Estimates, from a fitted model

Columns: ML-estimated formation enthalpy [eV atom⁻¹]; ML-estimated Debye temperature [kelvins]; ML-estimated thermal conductivity [W/(m K)]
Tm2TiO5: -3.7, 435, 3.76
Mo3WO12: -2.0, 360, 3.84
Li2O5: -0.8, 467, 2.40
LaSn2: -0.72, 218, 11.8
Er2Al: -0.38, 231, 6.5
R-3 Fe2H18Se3O21: -1.0, 343, 1.71
Er0.95Ba0.05P: -1.7, 334, 3.66
TiSnF6: -3.1, 275, 1.20
BClO: -1.9, 243, 5.2
Ca(KO)2: -2.1, 384, 3.65
SrBO3: -3.0, 405, 2.35
Lu2SO6: -3.0, 378, 3.93
WO2F2: -2.4, 271, 2.99
Sn2Ge: 0.01, 241, 8.1
NiSb2Te4: -0.16, 165, 2.50
Ge2Ru: -0.27, 444, 6.1
Sm1.5Gd0.5Sn2O7: -2.9, 485, 2.45
LuCu: -0.24, 250, 43.2
TeN: 0.66, 190, 5.2
Cc LiMoH3Se5: -0.37, 162, 1.59
Na4Tb3FeP3O15: -2.9, 463, 1.87
EuAgF4: -3.1, 251, 1.74
InCl3: -1.4, 166, 1.69
KTe2Sb: -0.56, 163, 0.80
VPd: -0.20, 398, 36.2
BiSn2: -0.06, 142, 11.8
AlGa: -0.04, 324, 95
Y(AlH4)3: -0.14, 506, 5.1
Ag3P: 0.03, 203, 26.3
Br4CoLi2: -1.3, 191, 1.13
orthorhombic Yb3Ge5 (Cmcm, #63): -0.67, 253, 9.3
GaSe2: -0.61, 208, 2.09